Surrogate-model predictions

Task: estimate the ML-predicted r2SCAN+rVV10 result for WSi₂(101) [I4/mmm] covered by ThNi₂(10-11) [P6/mmm].
Answer: ideal work of separation 3.3 J/m²

Task: estimate the ML-predicted r2SCAN+rVV10 result for ZnSiN₂(010) [Pna2₁] covered by BeSe(110) [F-43m].
Answer: ideal work of separation 0.8 J/m²

Task: estimate the ML-predicted r2SCAN+rVV10 result for Sc₂C(01-11) [P-3m1] covered by TaSi₂(10-10) [P6₄22].
Answer: ideal work of separation 3.1 J/m²

Q: What does ML-predicted r2SCAN+rVV10 give for Hf(0001) on a NaCl(001) substrate (remark: this method failed a lab check: a work of adhesion's change between two substrates)?
A: The ideal work of separation is 0.5 J/m².